{"formula": "CrSc6Si", "sg": "Amm2", "xc": "ML-DFT (r2SCAN)", "abs. cross section per particle volume (small sphere in water, 700–1350 nm) [μm²/μm³]": 5.59}